Read every value below as a machine-learned estimate of what the stated method would give, not as a calculation or measurement. Some random noise has been added.

The short answer is that the surrogate r2SCAN+rVV10 work of adhesion (energy per area to part the interface into relaxed surfaces, leaving the impurity where the energy is lower) for Au(111) on Ta3N5(011) (pseudobrookite structure) with 12.5 atoms of P per square nanometre where the two meet (remark: this method failed its lab check) is about 1.6 J/m2.
At the surrogate r2SCAN+rVV10 level, the relaxed work of separation (impurity left on the energetically preferred surface) for N-ended Ta2N(11-21) (ε-Fe2N structure) coated with Ca(111), with Cr impurities at 2.9e14 cm⁻² at the boundary (remark: this method has passed no lab check, and failed one on pairs that react) is about 2.2 J/m2.
With surrogate r2SCAN+rVV10, the impurity-modified work of separation for Sb(0001) on YB6(111) (calcium hexaboride structure) with 1.4e15 atoms/cm² of H trapped beneath the film (remark: this method has passed no lab check, and failed one on pairs that react) is 0.3 J/m2.
The relaxed work of separation (impurity left on the energetically preferred surface) for Bi(0001) on YOF(0001) (rhombohedral oxyfluoride structure) with 2.7 atoms/nm² of F where the two meet (remark: not checked against measurements), according to surrogate r2SCAN, is about 0.3 J/m2.
If surrogate r2SCAN is used for a film of Fe(110) on Pt-ended PtCoO2(0001) (delafossite structure) with 8.8 N atoms per square nanometre at the interface (remark: not checked against measurements), the resulting relaxed adhesion energy (work per area to split the interface, minimized over which surface keeps the impurity) is 3.5 J/m².
For the impurity-modified work of separation of NiAl(110) on VB(101) (CrB structure) with Mg at an areal density of 3.0 nm^-2 between them (remark: not checked against measurements), surrogate r2SCAN yields 2.4 J/m2.
In this work, the relaxed interfacial work of separation for the Ir(001)/rock salt-type TiN(001) interface with 7.5e14 atoms/cm² of Al (remark: this method has passed no lab check, and failed one on pairs that react) at the surrogate r2SCAN+rVV10 level is 2.39 J/m2.
The work of separation (relaxed, with the impurity staying on whichever surface gives the lower energy) obtained with surrogate r2SCAN for Sb(0001) on monazite-type LaPO4(010) with 1.2e15 atoms/cm² of Cl trapped beneath the film (remark: not checked against measurements) is 0.1 J/m².
As for ScB2(10-11) (aluminium diboride structure) covered first with F at 0.89 monolayer coverage and then with In(101) (remark: this method has passed no lab check, and failed one on pairs that react), the relaxed work of separation with surrogate r2SCAN+rVV10 comes out at 0.6 J/m².
Going by surrogate r2SCAN+rVV10, the relaxed film-substrate work of separation for Cu(111) on Sr-ended SrZrO3(101) (orthorhombic perovskite structure) with 4.5 O atoms per square nanometre where the two meet (remark: this method failed a lab check: a work of adhesion's change between two substrates) should be 1.2 J/m².
Method: surrogate r2SCAN; property: work of separation (relaxed separated slabs minus the joined interface, per unit area, with the impurity on its preferred side); structure: an overlayer of Pd(001) on BaO-ended cubic perovskite-type BaTiO3(001) with Ti at 6.3 atoms per nm² at the buried interface (remark: not checked against measurements); value: about 1.3 J/m2.
